Compound & Space group & System & Theory & Remark & Result \\
\hline
HfZrIr2Os2 & P63mc & (10-10) surface & an ML model of the study of adsorption in HSE06 (starting from r2SCAN's structures) & - & adsorption energy of N by HSE06 -1.50 eV \\
Zr$_{12}$IrIn$_3$ & P4/mmm & Zr and In on each other's sites, charge: 0 & ML-r²SCAN & - & energy to exchange two nearby atoms 0.59 eV \\
Rb2PaNbO6 & P63/mmc & - & ML-HSE & - & estimated band gap 4.17 eV \\
Sr$_4$YMg$_3$Zn$_3$Au$_2$ & Cmcm & - & ML-r²SCAN & - & formation energy -0.39 eV/atom \\
AuSn4As3 & P3m1 & - & ML-r2SCAN+rVV10 & - & plasma frequency 3.08 eV \\
La$_4$SnPbO & P2/m & - & ML-r²SCAN & - & estimated band gap 0.00 eV \\
InSe(0001) (P6$_3$/mmc) with a Co$_2$Si(101) overlayer & - & - & ML-r2SCAN+rVV10 with HSE06 band edges & this method failed a lab check & electron barrier 0.33 eV \\
Al$_2$O$_3$–crystalline CdMo interface & - & - & ML-r²SCAN & a learned potential made the glass & unrelaxed work of separation 1.30 J/m² \\